Estimates for ideal, clean interfaces

Formula; Theory; Ideal work of separation (W_sep) [J/m²]
LiAlSi(110) (F-43m)/Sr3GeO(001) (Pnma) interface; ML-predicted r2SCAN+rVV10; 0.83
C2/m Ni3Sn4(001) on Pm-3m SmRh(110); ML-predicted r2SCAN+rVV10; 2.41
YGa2(0001) (P6/mmm)/Nb3Se4(11-20) (P63/m) interface; ML-predicted r2SCAN+rVV10; 1.78
RuAl(100) (Pm-3m)/SrSn(001) (Cmcm) interface; ML-predicted r2SCAN+rVV10; 2.82